* Cd1 Te2 Zn1 in P4̄m2, F substitutional on Te: an ML model of the study of a defect (r2SCAN+rVV10, against HSE06's band edges, with one trapped carrier's self-interaction removed) (remark: further charges may be stable) E_form (mid-gap Fermi level, growth conditions favoring the defect) 1.5 eV
* Al3 As4 La1 in P4̄3m, O substitutional on As, growth conditions giving the lowest defect formation energy: ML-r2SCAN with HSE06 band edges (remark: further charges may be stable) energy of defect formation with the Fermi level at the gap centre 2.1 eV
* Ge1 S2 in I4̄2d, Ni substitutional on Ge, growth conditions giving the lowest defect formation energy: ML-r2SCAN with HSE06 band edges (remark: further charges may be stable) energy of defect formation with the Fermi level at the gap centre 1.4 eV
* Zr3Sn2Se8 in C2/m, Br on Se's site, in the growth that favours it most: ML-r2SCAN+rVV10 with HSE06 band edges (remark: further charges may be stable) energy of defect formation with the Fermi level at the gap centre 0.0 eV
* Au1 K1 Np1 Se3 in Cmcm, Au monovacancy: an ML model of the study of a defect (r2SCAN+rVV10, against HSE06's band edges, with one trapped carrier's self-interaction removed) (remark: further charges may be stable) E_form (mid-gap Fermi level, growth conditions favoring the defect) 0.2 eV
* Sm3AlO6 in R-3, Ag on Sm's site: an ML model of the study of a defect (r2SCAN, against HSE06's band edges) (remark: further charges may be stable) E_form (mid-gap Fermi level, growth conditions favoring the defect) 0.6 eV
* C41 Si39 in I4̄, P substitutional on C, growth conditions giving the lowest defect formation energy: ML-r2SCAN with HSE06 band edges (remark: further charges may be stable) energy of defect formation with the Fermi level at the gap centre 1.3 eV
* Ca4 Ga2 Mg2 O11 Sn2 in P1, Nd substitutional on Ca, growth conditions giving the lowest defect formation energy: ML-r2SCAN with HSE06 band edges (remark: further charges may be stable) energy of defect formation with the Fermi level at the gap centre 0.5 eV
* MgAl2Se4 in R-3m, Sc on Mg's site, in the growth that favours it most: ML-r2SCAN+rVV10 with HSE06 band edges (remark: further charges may be stable) energy of defect formation with the Fermi level at the gap centre -0.5 eV
* As2 Ba2 Zn1 in Ibam, Zn on the Ba site, growth conditions giving the lowest defect formation energy: ML-r2SCAN+rVV10 with HSE06 band edges (remark: further charges may be stable) energy of defect formation with the Fermi level at the gap centre 1.7 eV
* Cd1 Mg1 P4 Si2 in I4̄, Cu substitutional on Cd: an ML model of the study of a defect (r2SCAN, against HSE06's band edges) (remark: further charges may be stable) E_form (mid-gap Fermi level, growth conditions favoring the defect) 0.5 eV
* Sr3In4O9 in R32, Sr on In's site, in the growth that favours it most: ML-r2SCAN with HSE06 band edges (remark: further charges may be stable) energy of defect formation with the Fermi level at the gap centre 1.3 eV
* Ge2 Li2 S5 in Imm2, H interstitial: an ML model of the study of a defect (r2SCAN+rVV10, against HSE06's band edges) (remark: further charges may be stable) E_form (mid-gap Fermi level, growth conditions favoring the defect) 0.9 eV
* As4 S3 Se3 in Pmc2₁, Se monovacancy, growth conditions giving the lowest defect formation energy: ML-r2SCAN+rVV10 with HSE06 band edges (remark: further charges may be stable) energy of defect formation with the Fermi level at the gap centre 0.8 eV
* Al1 Cu1 Se4 Zn2 in I4̄2m, Li substitutional on Zn, growth conditions giving the lowest defect formation energy: ML-r2SCAN with HSE06 band edges (remark: further charges may be stable) energy of defect formation with the Fermi level at the gap centre -0.1 eV
* As2 B1 K3 in C2/c, Ge substitutional on As, growth conditions giving the lowest defect formation energy: ML-r2SCAN+rVV10 with HSE06 band edges (remark: further charges may be stable) energy of defect formation with the Fermi level at the gap centre 1.3 eV